Surrogate-model predictions for materials that may not exist (not first-principles results)

ML-DFT-r2SCAN predicts that I2 Li4 O1 [I4/mmm] has a mean electron mass of 0.4 electron masses.

ML-DFT-r2SCAN predicts that the (112̄1) Ag1 Mg5 Zn2 surface [P6̄2m] has a surface energy of 0.8 J/m².

ML-DFT-r2SCAN predicts that the (110) surface of BaTa₂O₆ (barium metatantalate) [Fm3̄m] has an ionization potential of 6.6 eV.

ML-DFT-r2SCAN gives Al3 Br3 C3 Cs4 N2 [P2₁] an energy of formation of -1.0 eV per atom.